Tl$_{2}$SrNpSe$_{4}$ (thallium strontium neptunium selenide) (#10) by ML-HSE06 hybrid DFT -> predicted band gap E$_{g}$ 1.20 eV
strontium zinc tungstate (#87), Tb$_{Zn}$ defect by ML-HSE06 hybrid DFT (remark: further charges may be stable; 4f levels left out) -> (0/+) charge transition level above the VBM 4.01 eV
K$_{2}$ThSi$_{3}$O$_{9}$ (#176), V$_{O}^{0}$ defect, O-rich by ML-r2SCAN meta-GGA -> E$_{form}$ 5.92 eV
bilayer of NbGeTe$_{3}$ by ML-r²SCAN+rVV10 (remark: this method failed a lab check) -> separation work 0.323 J/m²
CuMgVO$_{4}$ (copper magnesium vanadium oxide) (#63), (010) surface, from the bulk band edges by ML-r2SCAN meta-GGA -> ionization potential 5.87 eV
VFeNiRu (Pmmm) by ML-r2SCAN meta-GGA -> bulk resistivity at room temperature 15.5 μΩ-cm
TiV2MoO10 (Pmn21), at 300 K by ML-r²SCAN+U -> isotopically pure lattice thermal conductivity 1.98 W/(m K)
RbRa2Be5As5 (P-3m1) by ML-r2SCAN meta-GGA -> shear elastic modulus 37.0 GPa
6H-SiC(000-1) with a Fe overlayer by ML-r2SCAN meta-GGA -> interfacial energy γ 4.30 J/m²
β-Al$_{0.75}$In$_{0.25}$GaO$_{3}$/β-Al$_{1.5}$In$_{0.5}$O$_{3}$ heterojunction, strained to β-Ga$_{2}$O$_{3}$ (010) by an ML model of a dielectric-dependent hybrid+SOC (remark: this method failed a lab check) -> band offset CBM(β-Al$_{1.5}$In$_{0.5}$O$_{3}$) − CBM(β-Al$_{0.75}$In$_{0.25}$GaO$_{3}$) 0.30 eV
SrAg2Te2 (P-3m1) by ML-HSE06 hybrid DFT -> ε$_{∞}$ 7.27
amorphous Te-S-Ga (32 at.% S and 12 at.% Ga, balance Te) by ML-r2SCAN meta-GGA (remark: a learned potential made the glass) -> ε$_{s}$ 26.6
amorphous (Bi$_{0.73}$La$_{0.27}$)$_{2}$O$_{3}$ by ML-r2SCAN meta-GGA (remark: a learned potential made the glass) -> ε$_{s}$ 22.9
Y$_{3}$Ag on top of SiO$_{2}$ by ML-r2SCAN meta-GGA (remark: a learned potential made the glass) -> rigid work of separation 3.30 J/m²
AcBiSeSO (#2) by ML-r²SCAN and r²SCAN+rVV10 -> static relative permittivity 37.5
SrMg$_{2}$As$_{2}$(10-11) deposited on GaAs(110), fit 2 by ML-r²SCAN+rVV10 with HSE06 band edges -> band offset VBM(SrMg$_{2}$As$_{2}$) − VBM(GaAs) 0.16 eV
Zn$_{7}$Si$_{10}$PdRu$_{7}$ (#40), (100) surface by ML-r2SCAN meta-GGA -> surface energy σ 1.31 J/m²
LaSn$_{2}$ intermetallic (#42) by ML-r2SCAN meta-GGA -> orientation-averaged linear expansion coefficient α(300 K) 14.4 ppm/°C
LiYbO2 (I41/amd), (103) surface, from the bulk band edges by ML-r2SCAN meta-GGA -> ionization potential 4.55 eV
Ti4O (Pm-3m), neutral O vacancy, O-rich by ML-r2SCAN meta-GGA -> E$_{form}$ 6.38 eV
P4/mmm NbRu(111) on R-3m MgCN2(01-12) by ML-r²SCAN+rVV10 (remark: this method failed a lab check) -> interface separation energy 1.31 J/m²
K$_{6}$Si$_{2}$O$_{7}$ (#14), Au$_{Si}$ defect, Δμ at the growth limit of lowest defect ΔH$_{f}$ by ML-r²SCAN with HSE06 band edges (remark: further charges may be stable) -> defect formation enthalpy with the Fermi energy at midgap 2.23 eV
ZnMnTa2O8 (C2), (100) surface, from the bulk band edges by ML-HSE06 hybrid DFT -> ionization potential 8.02 eV
In$_{2}$AsP(110) with a MgIn overlayer by ML-r²SCAN with HSE06 band edges (remark: this method failed a lab check) -> electron Schottky barrier -0.15 eV
CdS0.9375Te0.0625/In0.0625Al0.75Ga0.1875As on In0.4375Ga0.5625P(001) by ML-HSE06+SOC (remark: this method failed a lab check) -> band offset VBM(CdS$_{0.9375}$Te$_{0.0625}$) − VBM(In$_{0.0625}$Al$_{0.75}$Ga$_{0.1875}$As) -0.73 eV
Cu$_{4}$Ni$_{15}$Sb (copper nickel antimonide) (#123), (001) surface by ML-r2SCAN meta-GGA -> workfunction 4.57 eV
Mn$_{3}$CuO (manganese copper oxide) (#62) by ML-r2SCAN meta-GGA -> plasma frequency ω$_{p}$ 2.16 eV
amorphous As26Ga10Se53S11 by ML-HSE06 hybrid DFT (remark: a learned potential made the glass) -> predicted E$_{gap}$ (excl. tail states) 2.10 eV
HfB$_{2}$(10-11)/CuInSe$_{2}$(101) by ML-r²SCAN+rVV10 (remark: this method failed a lab check) -> interface separation energy 1.60 J/m²
Ta2NbO8 (C2/m), (001) surface by ML-r2SCAN meta-GGA -> ionization potential 8.38 eV
amorphous Ge-As-Te (32 at.% As and 22 at.% Te, balance Ge) by ML-r²SCAN with HSE06's shift (remark: a learned potential made the glass; this method failed a lab check) -> predicted Tauc gap 0.37 eV
P63/mmc V2GaC(0001) on Pnma SrH2(100) by ML-r²SCAN+rVV10 with HSE06 band edges (remark: this method failed a lab check) -> electron Schottky barrier 0.99 eV